# Values estimated by a neural network for real and hypothetical materials (not first-principles results)

At the ML-r2SCAN level, Sc3Ru2CoAl3 (P-62m) shows an interband ε2 (1.25 eV) of 32.4.
At the ML-r2SCAN level, Hf3Ir2PtIn3 (P-62m) shows an interband ε2 (1.25 eV) of 20.8.
According to ML-r2SCAN, Co2NiSb6 (Amm2) has an interband ε2 (1.25 eV) of 29.6.
At the ML-r2SCAN level, Y4Mn8Cu3Sb (R3m) shows an interband ε2 (1.25 eV) of 29.5.
At the ML-r2SCAN level, GaFeGe2Al2 (P-3m1) shows an interband ε2 (1.25 eV) of 28.9.
According to ML-r2SCAN, Pd2Ag5Cu5 (C2/m) has an interband ε2 (1.25 eV) of 10.9.
At the ML-r2SCAN level, CaIn2Ge2 (P-3m1) shows an interband ε2 (1.25 eV) of 6.1.
At the ML-r2SCAN level, ScTa4Pd5 (P4/mmm) shows an interband ε2 (1.25 eV) of 34.6.
According to ML-r²SCAN+rVV10, Au4AsSe4 (C2/m) has an interband ε2 (1.25 eV) of 13.1.
At the ML-r²SCAN+rVV10 level, YZrS3 (P212121) shows an interband ε2 (1.25 eV) of 5.26.
According to ML-r2SCAN, SrIrSn2 (Cmcm) has an interband ε2 (1.25 eV) of 17.9.
At the ML-r2SCAN level, HfRhGa4 (Cmcm) shows an interband ε2 (1.25 eV) of 34.5.
According to ML-r2SCAN, La2Cu5Al5 (Pmmm) has an interband ε2 (1.25 eV) of 23.7.
According to ML-r2SCAN, WRh5Si4 (I2_12_12_1) has an interband ε2 (1.25 eV) of 22.2.
At the ML-r2SCAN level, Mg2CuSi2NiIr (P2_1/m) shows an interband ε2 (1.25 eV) of 25.8.
At the ML-r2SCAN level, Zn2Ga4Sn3N3 (P-1) shows an interband ε2 (1.25 eV) of 19.1.
At the ML-r2SCAN level, Ba2Zn6As3 (P-62m) shows an interband ε2 (1.25 eV) of 6.7.
At the ML-r2SCAN level, CrW5S4 (P63/mmc) shows an interband ε2 (1.25 eV) of 21.8.
At the ML-r2SCAN level, InTi4Se8 (P4/nmm) shows an interband ε2 (1.25 eV) of 11.9.
At the ML-r2SCAN level, MgFe2Au2Zn2 (P4mm) shows an interband ε2 (1.25 eV) of 29.4.
At the ML-r2SCAN level, Ta4Ge5Co (P4/mmm) shows an interband ε2 (1.25 eV) of 35.9.
According to ML-r2SCAN, LaAu3As2 (C2/m) has an interband ε2 (1.25 eV) of 23.4.
At the ML-r2SCAN level, Ca3RhMoIn3Sn (P-6) shows an interband ε2 (1.25 eV) of 24.8.
According to ML-r2SCAN, YTa2ZnAl (I-4m2) has an interband ε2 (1.25 eV) of 29.5.
According to ML-r2SCAN, OLaZn2Al2 (P-3m1) has an interband ε2 (1.25 eV) of 27.3.
At the ML-r2SCAN level, Rh5AlSn2 (I4/mmm) shows an interband ε2 (1.25 eV) of 39.8.
According to ML-r2SCAN, YNi2Ge2 (P4/nbm) has an interband ε2 (1.25 eV) of 15.4.
According to ML-r2SCAN, YWSi (P4/nmm) has an interband ε2 (1.25 eV) of 19.6.
According to ML-r2SCAN, Pd2Pt2P (P2/c) has an interband ε2 (1.25 eV) of 31.7.
At the ML-r²SCAN+rVV10 level, Sr2CaMgN (P4/mmm) shows an interband ε2 (1.25 eV) of 5.62.
At the ML-r2SCAN level, La2Zr15ZnCr2In4 (C2) shows an interband ε2 (1.25 eV) of 36.8.
According to ML-r2SCAN, ScTi2Se2 (P4/mbm) has an interband ε2 (1.25 eV) of 24.4.